Compound & Space group & System & Functional & Remark & Result \\
\hline
Ca$_3$Sc$_3$Sn$_6$As$_3$N$_3$O$_{11}$ & Amm2 & - & ML-DFT-r2SCAN & - & bulk modulus 95 GPa \\
Y$_6$MoO$_{12}$ (yttrium molybdenum oxide) & R-3 & - & ML-DFT-PBEsol & - & shear modulus 69 GPa \\
YP(100) deposited on Ba$_2$Nb$_5$O$_9$(001) & - & - & ML-r2SCAN+rVV10 & this method failed a lab check & work of separation 1.37 J/m² \\
Bi$_2$CuPdO$_6$ (bismuth copper palladium oxide) & P2$_1$/c & - & ML-DFT-HSE06 & - & predicted band gap 1.50 eV \\
LaCo$_2$C$_2$ (lanthanum cobalt carbide) & Fddd & (111) slab & an ML model of the study of adsorption in HSE06+D4 (starting from r2SCAN's structures) & - & adsorption energy of Cl by HSE06+D4 -2.62 eV \\
Li$_2$BeO$_2$ (lithium beryllium oxide) & P2 & (11-2) slab & ML-RPBE & - & adsorption energy of C by RPBE 4.69 eV \\
PtInPb intermetallic & P4/nmm & (100) slab & ML-r2SCAN+rVV10 & - & surface energy 0.94 J/m2 \\
V$_4$CNS$_2$ & P-3m1 & vacancy-mediated N self-diffusion, path: the easiest & ML-r2SCAN on a learned potential's paths & - & migration barrier 2.62 eV \\
Na$_5$SrTaP$_4$ (sodium strontium tantalum phosphide) & P1 & - & ML-DFT-r2SCAN & - & shear modulus 19.3 GPa \\
1L MoSSe (S side down)/Nb$_2$CS$_2$ & - & - & ML-r2SCAN+rVV10 with HSE06 band edges & this method failed a lab check & electron barrier 1.20 eV \\
Nb$_3$Bi$_2$Se$_6$Br & C2/m & - & ML-r2SCAN+rVV10 & - & predicted band gap 0.00 eV \\
Co$_2$Te$_3$ (cobalt telluride) & C2/m & - & ML-DFT-r2SCAN & - & bulk modulus 56 GPa \\
LiZrIrIn intermetallic & P3m1 & - & ML-DFT-HSE06 & - & predicted band gap 0.00 eV \\
y-Y$_2$Si$_2$O$_7$ & - & Ga$_\text{Si}$ center, growth conditions most conducive to defect formation & ML-r2SCAN with HSE06 band edges & further charges may be stable & formation energy with Fermi level in mid gap 0.20 eV \\
Ga3Ru2Rh & P4/mmm & - & ML-DFT-r2SCAN & - & plasma frequency 6.05 eV \\
a-Si$_{0.7}$P$_{0.3}$O$_{2.15}$/GaN gate stack & - & - & ML-r2SCAN with hybrid band edges & a learned potential made the glass; this method failed a lab check & electron barrier 4.22 eV \\
K12MgHgS8 & P63mc & - & ML-r2SCAN+rVV10 & - & mean lattice thermal conductivity with one isotope of each element at 300 K by the Boltzmann equation in r2SCAN 0.82 W/(m K) \\
Be$_8$BCl$_3$F$_{16}$ & Pmm2 & V$_\text{Cl}$ center & ML-DFT-HSE06 & further charges may be stable & transition level above valence band (0/-1) 5.78 eV \\
La$_3$Sb$_5$O$_{12}$ & I-43m & - & ML-r2SCAN+U & - & bulk modulus 60 GPa \\
WB (tungsten boride) & Pnma & (001) slab & ML-DFT-r2SCAN & - & surface energy 2.82 J/m2 \\
HfTi$_4$Bi intermetallic & C2/m & (11-2) slab & ML-DFT-r2SCAN & - & work function 3.95 eV \\
C$_7$H$_{10}$N$_2$O$_2$ & Aea2 & - & ML-r2SCAN+rVV10 & - & mean electron effective mass 4.5 m_e \\
ErPt$_3$/Si(110) Schottky junction & - & - & ML-DFT-r2SCAN & - & interface energy -0.35 J/m² \\
amorphous Se-Ge-Si (31 at.% Ge and 6 at.% Si, balance Se) & - & - & ML-r2SCAN+D3 & a learned potential made the glass & predicted gap without tail states 1.67 eV \\